In place of calculations or measurements, all entries below give a machine-learned model's estimate of what the named method would yield. Some random noise has been added.

For the CuPd(110)/bixbyite-type In2O3(110) boundary decorated with a sheet density of 5.5e14 chromium atoms per cm² (remark: this method failed a lab check: a work of adhesion's change between two substrates), we find the surrogate r²SCAN+rVV10 work of adhesion (energy per area to part the interface into relaxed surfaces, leaving the impurity where the energy is lower) to be 2.75 J/m2.
As for the interface between In(101) and Sr-ended SrVO3(001) containing an amount of boron equivalent to 0.88 ML (remark: this method has passed no lab check, and failed one on pairs that react), the relaxed separation work (lower of the values for leaving the impurity on the film or on the substrate) with surrogate r²SCAN+rVV10 comes out at 1.2 J/m2.
According to surrogate r²SCAN+rVV10, the relaxed work of separation for the interface between Li(110) and Nb-ended NbB2(0001) containing 1.10 ML of sulfur (remark: this method has passed no lab check, and failed one on pairs that react) equals about 2.43 J/m2.
Within the surrogate r2SCAN approximation, the relaxed work of adhesion for the interface between RuAl(110) and VC(110) containing boron at a coverage of 1/2 ML (remark: not checked against measurements) takes the value 3.5 J/m2.
For reference, the surrogate r²SCAN+rVV10 interfacial work of separation for the Ir(001)/ZrSiO4(100) interface after the addition of hydrogen at a coverage of 0.25 ML (remark: this method failed a lab check: a work of adhesion's change between two substrates) is 0.8 J/m2.
Within surrogate r²SCAN+rVV10, the interfacial work of separation for Sb(0001) on Mo-ended Mo3Si(001) with nitrogen at a coverage of 1.67 ML between them (remark: this method has passed no lab check, and failed one on pairs that react) comes to 0.5 J/m2.
The surrogate r²SCAN+rVV10 value of the relaxed work of separation (impurity left on the energetically preferred surface) for K(110) bonded to YB6(111) with oxygen at 4.2 atoms per nm² in between (remark: this method has passed no lab check, and failed one on pairs that react) is 1.5 J/m2.
Note on the interface between Sn(100) and Al-ended V2AlC(0001) containing sulfur at a coverage of 0.50 ML (remark: this method has passed no lab check, and failed one on pairs that react): relaxed separation energy per unit area with surrogate r²SCAN+rVV10 is about 0.6 J/m2.
Our surrogate r2SCAN estimate of the relaxed interfacial work of separation for the Zr(0001)/Hf-ended HfB2(0001) interface after the addition of 10.1 atoms of nitrogen per square nanometre (remark: not checked against measurements) is 4.4 J/m2.
In the surrogate r2SCAN description of the Au(001)/MoB2(10-14) boundary decorated with zirconium at an areal density of 7.1 nm^-2 (remark: not checked against measurements), the interfacial work of separation is 3.0 J/m2.
Property: relaxed adhesion energy (work per area to split the interface, minimized over which surface keeps the impurity); system: an overlayer of Cd(0001) on RhSi(001) with oxygen at a coverage of 0.60 ML at the buried interface (remark: not checked against measurements); surrogate r2SCAN value: 0.6 J/m2.
The surrogate r2SCAN result for the relaxed work of separation (cost per unit area of detaching the film, with the impurity on the more favourable face) of Pt(001) on α-cristobalite-type SiO2(101) with hydrogen at 4.1 atoms per nm² trapped beneath the film (remark: not checked against measurements) is 0.0 J/m2.
In the case of the Mg(0001)/Ti-ended Ti2GaC(0001) interface after the addition of a sheet density of 1.2e15 fluorine atoms per cm² (remark: not checked against measurements), the relaxed separation energy per unit area from surrogate r2SCAN is 0.3 J/m2.
At the surrogate r²SCAN+rVV10 level, the relaxed film-substrate work of separation for Pb(001) on TaSi2(11-21) with 0.40 ML of chlorine where the two meet (remark: this method has passed no lab check, and failed one on pairs that react) is 0.7 J/m2.
Within the surrogate r2SCAN approximation, the relaxed film-substrate work of separation for Ru-ended RuSi(111) coated with TiN(001), with chromium at 0.33 monolayer coverage at the boundary (remark: not checked against measurements) takes the value 2.7 J/m2.
As for an interface holding titanium at a dose of 3.5e14 cm^-2 between Ag(111) and B-ended TaB2(0001) (remark: this method has passed no lab check, and failed one on pairs that react), the relaxed work of adhesion with surrogate r²SCAN+rVV10 comes out at about 2.9 J/m2.
[surrogate r²SCAN+rVV10] The relaxed work of separation (cost per unit area of detaching the film, with the impurity on the more favourable face) for the interface between Al3Sc(111) and B-ended VB2(0001) containing 4.3 hydrogen atoms per square nanometre (remark: this method has passed no lab check, and failed one on pairs that react) is 2.7 J/m2.
Using surrogate r²SCAN+rVV10, we find that the relaxed work of separation (cost per unit area of detaching the film, with the impurity on the more favourable face) for Ta(110) deposited over 13.7 atoms of magnesium per square nanometre on BaO-ended BaTiO3(001) (remark: this method failed a lab check: a work of adhesion's change between two substrates) is 0.8 J/m2.
